ML-DFT-r2SCAN predicts that BaRuS (space group P2_1/c) has a DOS at E_F of 0.240 per eV per atom.
ML-DFT-r2SCAN predicts that NbAgMoPd5Au6 (space group R-3m) has a DOS at E_F of 0.582 per eV per atom.